# Estimates from a network trained on simulations for possibly hypothetical materials (not first-principles results)

[ML-r²SCAN with HSE06's shift] aluminum tantalum zirconium oxide glass (Ta/(Al+Ta+Zr) = 0.26, Zr/(Al+Ta+Zr) = 0.23) (remark: a learned potential made the glass; this method failed a lab check): estimated Tauc gap = 5.01 eV
[ML-HSE06] Ba3Nb2S12SrTi2 (No. 2): estimated band gap = 0.28 eV
[ML-r2SCAN] C3CdTi4 (No. 194): formation energy = -0.81 eV per atom
[ML-r²SCAN with HSE06's shift] amorphous In68Ni16W16 oxide (remark: a learned potential made the glass; this method failed a lab check): estimated Tauc gap = 3.17 eV
[ML-r²SCAN+rVV10] AcBrCu3O8Se2 (No. 5): hole mass = 3.7 m_e
[ML-HSE06] CsNaTe (No. 129), fluorine dopant on a tellurium site (remark: further charges may be stable): transition level above valence band (+1/0) = 2.24 eV
[ML-r2SCAN] amorphous Zr68La22Si10 oxide (remark: a learned potential made the glass): static dielectric constant = 22.0
[ML-r²SCAN+U] FePt2TaO8 (Immm): electron effective mass = 1.08 electron masses
[ML-HSE06] CsNaAsPN4 (C2/c), interstitial N (remark: further charges may be stable): transition level above valence band (0/-1) = 2.27 eV
[ML-r²SCAN and r²SCAN+rVV10] Cl5CsK2Pb (No. 71): electronic permittivity = 2.83
[ML-r²SCAN+rVV10 with HSE06 band edges] palmierite-type Ba3V2O8(0001) with an anti-ThCr2Si2-type La2BiO2(101) overlayer (remark: this method failed a lab check): electron barrier = 0.84 eV
[ML-r²SCAN+U and HSE06] LuO2ScTe (No. 160): static dielectric constant = 19.3
[ML-HSE06 + spin-orbit coupling] interface of In0.5Ga0.5As0.5P0.5 with Al0.875Ga0.125As0.625Sb0.375, coherently strained to (001)-oriented In0.3125Ga0.6875As (remark: this method failed a lab check): electron barrier from the first layer into the second = 0.50 eV
[ML-r2SCAN] La3Mn2Te7 (No. 139), (102) surface plane: surface energy = 0.43 J/m²
[ML-r2SCAN] AgS20TiZr11 (No. 74): plasma frequency = 1.62 eV
[ML-r²SCAN with HSE06 band edges] Zr2Si in contact with BeTe(001) (remark: this method failed a lab check): electron barrier = 1.59 eV